Machine-learning estimates, not calculations

crystal & space group & system & functional & kinetic barrier to long-range diffusion [eV] \\
\hline
SiC & P63mc & I hopping via vacancies, 4H, on Si's site, paired with a vacancy of Si, charge 0 & estimated r2SCAN & 4.36 \\